Estimates from a network trained on simulations for possibly hypothetical materials (not calculations):

Calculations on tetragonal InMnSrAs2 [I-4m2] with ML-r²SCAN yield a K0 of 47.1 GPa.

Calculations on melt-quenched amorphous Si–Sb–Te–Se–S (7 at.% Si, 13 at.% Sb, 35 at.% Te, 23 at.% Se and 22 at.% S) with ML-r²SCAN+D3 (remark: a learned potential made the glass) yield a ΔEf of -0.14 eV atom⁻¹.

Calculations on cubic TaNa3Se4 [I-43m] with ML-r²SCAN+rVV10 yield a shear modulus of elasticity of 10.1 GPa.

With ML-r²SCAN, we obtain for an orthorhombic Zr2N2S(011) slab [Immm] (from the bulk band edges) an ionization potential (IP) of 5.47 eV.

Calculations on the Ir_Si + Si_Ir antisite pair in cubic IrSrSi [P213] (charge: 0) with ML-r²SCAN yield an energy cost of swapping two nearby atoms of 2.56 eV.

Calculations on monoclinic TaPuSrO5 [C2/c] with ML-r²SCAN+U yield an electron effective mass of 2.60 m_0.

Calculations on cubic Ra4Ba2K6O9 [I213] with ML-r²SCAN yield an isotropic average of the lattice thermal conductivity tensor at room temperature without isotopic disorder (phonon Boltzmann equation, r2SCAN meta-GGA) of 0.90 W/m-K.

With ML-r²SCAN+D3, we obtain for melt-quenched amorphous Sb–Te–Se (12 at.% Sb, 50 at.% Te and 38 at.% Se) (remark: a learned potential made the glass) a predicted band gap excluding tail states of 0.93 eV.

Calculations on crystalline Ti3Mg deposited on amorphous HfSiO4 with ML-r²SCAN (remark: a learned potential made the glass; this method failed a lab check) yield a WF_eff of 3.83 eV.

Calculations on V(O) migration in cubic Bi2La2O7 [Fd-3m] (path: the easiest) with ML-r²SCAN on a learned potential's paths yield a barrier height for migration of 0.76 eV.

Calculations on hexagonal BiGa2Au9 [P6/mmm] with ML-r²SCAN yield a predicted band gap of 0.00 eV.

With an ML model of a dielectric-dependent hybrid + spin-orbit coupling, we obtain for the interface of PbTiO3 with CaZrO3, coherently strained to (001)-oriented PrScO3 (remark: this method failed a lab check) a CBO (CaZrO3 relative to PbTiO3) of 2.28 eV.

Calculations on Te vacancy in TlAuTe [Pbca] with ML-r²SCAN with HSE06 band edges (remark: further charges may be stable) yield a (−1/0) level relative to the valence band maximum of 0.51 eV.

Calculations on melt-quenched amorphous Si-Ta-Y-O-N (cation ratio Si:Ta:Y = 85:9:6, N/(N+O) = 0.24) with an ML model of a learned potential yield a mass density (ρ) of 3.15 g/cm^3.

With ML-r²SCAN+rVV10 with HSE06 band edges, we obtain for cubic SrSe(100) with a bcc Mo(110) overlayer (remark: this method failed a lab check) an n-type Schottky barrier of 0.35 eV.

With ML-r²SCAN, we obtain for orthorhombic Mo4Zr9Y3N20 [Pmc21] a formation energy from the elements of -1.53 eV atom⁻¹.